compound, symmetry, system, functional, remark, result
Ba3Li4Ge4C7, P42/m, -, ML-r²SCAN, -, plasma frequency ωp 2.22 eV
Bi(0001) in contact with Al-terminated LiAlO2(101), -, -, ML-r²SCAN+rVV10 with HSE06 band edges, -, n-type Schottky barrier 3.04 eV
non-crystalline As27Ge8Te65, -, -, ML-r²SCAN+rVV10, a learned potential made the glass, elastic modulus 19.5 GPa
Bi2Zr4O11, C2/c, "Zr and O on each other's sites, charge: 0", ML-r²SCAN, -, energy cost of swapping two nearby atoms 9.12 eV
cubic BaSnO3(100) grown on antifluorite Na2Te(110), -, -, ML-r²SCAN+rVV10 with HSE06 band edges, -, ΔEv (BaSnO3 relative to Na2Te) -2.09 eV
La2MgZn2, Cmmm, -, ML-r²SCAN, -, elastic shear modulus 19.8 GPa
Fm-3m Ag(111) on P63/mmc MoB2(0001), -, -, ML-r²SCAN+rVV10, this method failed a lab check, work per unit area to separate the interface into two free surfaces 3.18 J m-2
InAsSb (Sb content 18.75%)/In0.375Ga0.625As0.4375Sb0.5625 interface (substrate: Al0.375Ga0.625Sb(001)), -, -, ML-HSE06 + SOC, this method failed a lab check, ΔEv (InAs0.8125Sb0.1875 relative to In0.375Ga0.625As0.4375Sb0.5625) -0.21 eV
Al alloyed with Te (T = 450 K), -, -, ML-r²SCAN, -, free energy of solute segregation to grain boundaries -1.10 eV
Pr4Mn3V3Zn2Sb11, P-6m2, -, ML-r²SCAN, -, plasma frequency ωp 2.13 eV
Rb2LuAlP2S9, C2/c, at 300 K, ML-r²SCAN+rVV10, -, lattice contribution to thermal conductivity in the isotopically pure limit 0.58 W/(m K)
Cd4SeS3, Pmn21, Li on Cd's site, ML-r²SCAN+rVV10 with HSE06 band edges, further charges may be stable, (0/-1) acceptor level above the valence band 0.25 eV
CsFeAs2O7, P21/c, -, ML-r²SCAN+U, -, hole effective mass 11.8 m_0
ScAl3N4, P-43m, "neutral nitrogen vacancy (V(N)), under nitrogen-rich conditions", ML-r²SCAN, -, defect formation energy 5.23 eV
LiZrSb(112) surface, P4/nmm, -, ML-r²SCAN, -, surface energy σ 0.88 J m-2
Pt2HfI6(0001) surface, P-3, -, ML-r²SCAN+rVV10, -, ionisation energy 5.56 eV
Bi10Se9O6(0001) surface, R-3m, -, ML-r²SCAN+rVV10, -, ionisation energy 5.85 eV
Cd4SiGeAs2P7, P1, -, ML-HSE, -, heat of formation -0.10 eV atom⁻¹
Ru3Nb on amorphous HfO2, -, -, ML-r²SCAN, a learned potential made the glass, work per unit area to separate the interface without relaxation 2.43 J m-2
Mo4BS8, F-43m, -, ML-r²SCAN, -, bulk modulus 102 GPa
SrIn2AsP, I222, -, ML-r²SCAN+rVV10, -, heat of formation -0.68 eV atom⁻¹
MgHg3Te4, P-43m, -, ML-r²SCAN+rVV10, without LO-TO splitting, maximum zone-center phonon frequency (no LO-TO splitting) 249 cm-1
Nb4N5 on ZnO(10-10), -, -, ML-r²SCAN with HSE06 band edges, this method failed a lab check, n-type Schottky barrier -0.07 eV
MgNbCl6, C2/m, -, ML-r²SCAN and HSE06, -, ε_inf 3.42